LaIr2 on top of diamond(100)
functional: ML-r²SCAN
interfacial energy per unit area (γ_int): 4.21 J/m2

amorphous Ni39Nb29P32 alloy
functional: ML-r²SCAN
remark: a learned potential made the glass; the modulus is about 15% above a fully relaxed glass's
Young's modulus of elasticity: 163 GPa

RbNa2AsO4 (I-42m)
functional: ML-r2SCAN, with HSE06's ε∞
total (electronic + ionic) dielectric constant: 6.15

cubic NaCl(100) with a cubic YRh2(111) overlayer
functional: ML-r2SCAN+rVV10
remark: this method failed a lab check
interfacial work of separation: 0.71 J/m2

Fe14Cu7O27 (Immm), neutral oxygen-site vacancy, under oxygen-rich conditions
functional: ML-r²SCAN
ΔE_f: 2.99 eV

Sr2MgAlN3 (C2/c)
functional: ML-HSE
estimated energy gap: 2.97 eV

Sr4Zr3TiO12 (I4mm), Sr migration by the interstitial mechanism, charge: 2, path: the easiest
functional: ML-r2SCAN on a learned potential's paths
migration energy: 0.65 eV

Li3Cr3BiSbTe10 (P1)
functional: ML-GW (G₀W₀@HSE06)
estimated energy gap: 0.65 eV

Pb3SnTe4 (R-3m)
functional: ML-HSE
high-frequency dielectric constant ε_∞: 26.0

Lu5GaSe4 (R3)
functional: ML-r²SCAN
estimated energy gap: 0.00 eV

a-SiO2/a-HfO2 heterostructure with a ternary oxide interlayer of 50 cation% Be and 50 cation% V at a cation sheet density of 3.6×10¹⁴ cm⁻²
functional: ML-r²SCAN
remark: a learned potential made the glass; this method failed a lab check; the HfO2 is largely crystalline
threshold voltage shift: -0.007 V

cubic KZnF3(100) deposited on orthorhombic AlInN2(010) [wurtzite (10-10)], lattice match 2
functional: ML-r2SCAN+rVV10 with HSE06 band edges
valence band offset of KZnF3 with respect to AlInN2: -2.44 eV

AlHfSbO6 (P-31c)
functional: ML-r²SCAN
remark: without LO-TO splitting
highest-frequency Γ mode without LO–TO splitting: 776 cm-1

Ga3Si25Ni12Pt2(10-1) slab (P2_1)
functional: ML-r²SCAN
workfunction: 4.79 eV

a-Ga5Ge28Si9Te58
functional: ML-r2SCAN+D3
remark: a learned potential made the glass
estimated band gap excluding tail states: 1.04 eV

a-In40Ge36S24
functional: ML-r2SCAN+rVV10
remark: a learned potential made the glass
Young's modulus of elasticity: 54 GPa

amorphous 60.8SiO2·26.6La2O3·12.7ZnO
functional: ML-r²SCAN
remark: a learned potential made the glass
ε(0): 13.3

I4/mmm TiAl3(112) on Fm-3m LaH2(110), fit 3
functional: ML-r2SCAN+rVV10
remark: this method failed a lab check
interfacial work of separation: 1.50 J/m2

BiMn2O2(SbO4) (Pnma)
functional: ML-HSE
high-frequency dielectric constant ε_∞: 4.21

La2ZrN3 (Immm)
functional: ML-r²SCAN
heat of formation: -1.62 eV atom⁻¹

CaSnI4 (C2/m)
functional: ML-HSE
estimated energy gap: 2.80 eV

Cr(110) deposited on YF3(001)
functional: ML-r2SCAN+rVV10 with HSE06 band edges
φ_Bn: 3.56 eV

CaLaNi2Pb2 (P-3m1)
functional: ML-r²SCAN
estimated energy gap: 0.00 eV

PbHo2MgSe4 (I4/mmm)
functional: ML-r²SCAN
shear elastic modulus: 34.5 GPa

Ta2Co2GaSb (P-4m2), (112) surface, from the bulk band edges
functional: ML-r2SCAN+rVV10
ionization potential: 4.79 eV

V3Sn (Pm-3n), (210) surface
functional: ML-r²SCAN
workfunction: 4.25 eV

Nb2Ni3Cu (P6_3/mmc)
functional: ML-r²SCAN
bulk modulus B_0: 211 GPa

La2Hf2O7 (I4/mmm)
functional: ML-r²SCAN
high-frequency dielectric constant ε_∞ (r2SCAN): 4.30

elemental silicon (Cmcm), substitutional nickel impurity
functional: ML-r2SCAN with HSE06 band edges
remark: further charges may be stable
transition level ε(0/−) measured from the VBM: 0.61 eV

cubic LaRu2(110) on monoclinic HfSe3(001)
functional: ML-r2SCAN+rVV10 with HSE06 band edges
remark: this method failed a lab check
φ_Bn: 0.05 eV

Te3Ir3O (P-1)
functional: ML-r²SCAN
ρ(300 K): 69 uOhm cm

Ga2V3S6 (P-3m1)
functional: ML-r2SCANh
high-frequency dielectric constant ε_∞: 7.24